formula & symmetry & case & theory & remark & result \\
\hline
CuPb3Mg3AlS8 & P-4 & interstitial H & an ML model of the study of a defect (r2SCAN+rVV10, against HSE06's band edges) & further charges may be stable & ΔE$_f$ of the defect at midgap under optimal growth conditions for its formation 1.30 eV \\
Be$_2$Si$_2$As$_3$P & C2 & Li at the Be position, Δμ at the growth limit of lowest defect ΔH$_f$ & ML-r2SCAN with HSE06 band edges & further charges may be stable & E$_{form}$ (E$_F$ at midgap) 0.85 eV \\
MgCa$_2$Ge$_4$O$_{11}$ & P1 & H in an interstitial position, Δμ at the growth limit of lowest defect ΔH$_f$ & ML-r2SCAN with HSE06 band edges & further charges may be stable & E$_{form}$ (E$_F$ at midgap) 0.11 eV \\
YF$_3$ & Pnma & N in an interstitial position & an ML model of the study of a defect (r2SCAN, against HSE06's band edges) & further charges may be stable & ΔE$_f$ of the defect at midgap under optimal growth conditions for its formation 6.49 eV \\
Ti$_2$O$_3$F$_2$ & Immm & O vacancy, Δμ at the growth limit of lowest defect ΔH$_f$ & ML-r2SCAN with HSE06 band edges & further charges may be stable & E$_{form}$ (E$_F$ at midgap) -1.49 eV \\
Y$_3$BiS$_6$ & R$\bar{3}$m & S antisite on the Bi site, Δμ at the growth limit of lowest defect ΔH$_f$ & ML-r2SCAN+rVV10 with HSE06 band edges & further charges may be stable & E$_{form}$ (E$_F$ at midgap) 1.36 eV \\
HfP2S6 & Fdd2 & F on S's site, in the growth that favours it most & ML-r2SCAN+rVV10 with HSE06 band edges & further charges may be stable & E$_{form}$ (E$_F$ at midgap) 1.35 eV \\
Ga$_4$Sb$_3$As & P$\bar{4}$3m & H in an interstitial position & an ML model of the study of a defect (r2SCAN+rVV10, against HSE06's band edges) & further charges may be stable & ΔE$_f$ of the defect at midgap under optimal growth conditions for its formation 1.88 eV \\
ScLa$_3$O$_6$ & R$\bar{3}$ & Sc vacancy, Δμ at the growth limit of lowest defect ΔH$_f$ & ML-r2SCAN with HSE06 band edges & further charges may be stable & E$_{form}$ (E$_F$ at midgap) 1.45 eV \\
calcium ferrite-type In$_2$SrO$_4$ & - & Mg at the In position, Δμ at the growth limit of lowest defect ΔH$_f$ & ML-r2SCAN with HSE06 band edges & further charges may be stable & E$_{form}$ (E$_F$ at midgap) 0.84 eV \\
ScAuS$_2$ & P3m1 & S vacancy, Δμ at the growth limit of lowest defect ΔH$_f$ & ML-r2SCAN with HSE06 band edges & further charges may be stable & E$_{form}$ (E$_F$ at midgap) 1.83 eV \\
Ga$_2$GeTe & I$\bar{4}$2d & H in an interstitial position, Δμ at the growth limit of lowest defect ΔH$_f$ & ML-r2SCAN+rVV10 with HSE06 band edges & further charges may be stable & E$_{form}$ (E$_F$ at midgap) 1.72 eV \\
HgCu$_2$GeS$_4$ & Pmn2$_1$ & Hg vacancy, Δμ at the growth limit of lowest defect ΔH$_f$ & ML-r2SCAN with HSE06 band edges & further charges may be stable & E$_{form}$ (E$_F$ at midgap) 1.13 eV \\
GaTe & C2/m & interstitial H & an ML model of the study of a defect (r2SCAN+rVV10, against HSE06's band edges) & further charges may be stable & ΔE$_f$ of the defect at midgap under optimal growth conditions for its formation 1.64 eV \\
PtGeTe & Pbca & Ge vacancy, Δμ at the growth limit of lowest defect ΔH$_f$ & ML-r2SCAN with HSE06 band edges & further charges may be stable & E$_{form}$ (E$_F$ at midgap) 1.81 eV \\
BaSi$_7$P$_{10}$ & P1 & K at the Ba position, Δμ at the growth limit of lowest defect ΔH$_f$ & ML-r2SCAN with HSE06 band edges & further charges may be stable & E$_{form}$ (E$_F$ at midgap) 0.52 eV \\
MoMgO$_4$ & C2/m & Mg vacancy, Δμ at the growth limit of lowest defect ΔH$_f$ & ML-r2SCAN with HSE06 band edges & further charges may be stable & E$_{form}$ (E$_F$ at midgap) 2.45 eV \\
Sn$_2$O$_3$ & R$\bar{3}$ & F at the O position, Δμ at the growth limit of lowest defect ΔH$_f$ & ML-r2SCAN+rVV10 with HSE06 band edges & further charges may be stable & E$_{form}$ (E$_F$ at midgap) 1.08 eV \\
Sc2Se2S & C2/m & interstitial H & an ML model of the study of a defect (r2SCAN, against HSE06's band edges) & further charges may be stable & ΔE$_f$ of the defect at midgap under optimal growth conditions for its formation 1.16 eV \\
ZnMgTe$_2$ & P$\bar{4}$m2 & Nd at the Zn position, Δμ at the growth limit of lowest defect ΔH$_f$ & ML-r2SCAN+rVV10 with HSE06 band edges & further charges may be stable & E$_{form}$ (E$_F$ at midgap) 1.49 eV \\
CdZrAs$_2$ & I$\bar{4}$2d & Cd antisite on the Zr site, Δμ at the growth limit of lowest defect ΔH$_f$ & ML-r2SCAN with HSE06 band edges & further charges may be stable & E$_{form}$ (E$_F$ at midgap) 1.27 eV \\
Sr2NF & Fd-3m & Li on Sr's site, in the growth that favours it most & ML-r2SCAN with HSE06 band edges & further charges may be stable & E$_{form}$ (E$_F$ at midgap) 1.12 eV \\
Al$_4$P$_3$As & P$\bar{4}$3m & P antisite on the Al site, Δμ at the growth limit of lowest defect ΔH$_f$ & ML-r2SCAN+rVV10 with HSE06 band edges & further charges may be stable & E$_{form}$ (E$_F$ at midgap) 1.74 eV \\
Sn$_2$Zn$_2$AsSb$_3$ & C2 & Sb antisite on the As site, Δμ at the growth limit of lowest defect ΔH$_f$ & ML-r2SCAN with HSE06 band edges & further charges may be stable & E$_{form}$ (E$_F$ at midgap) -0.02 eV \\